Surrogate-model predictions

Calculations on a CrSi2-type NbGe2(10-10)/L12 PaIr3(100) stack with estimated r2SCAN+rVV10 yield a work of separation of 4.3 J/m².
With estimated r2SCAN+rVV10, we obtain for a tetragonal CoSn2(110)/trigonal Ti2O(10-10) stack a work of separation of 3.9 J/m².
With estimated r2SCAN+rVV10, we obtain for Re(0001) on Si3N4(0001) (α-silicon nitride structure) (remark: this method failed its lab check) a work of separation of 2.6 J/m².
Calculations on a cubic LaPd3(100)/orthorhombic Ir2Si(001) stack with estimated r2SCAN+rVV10 yield a work of separation of 3.3 J/m².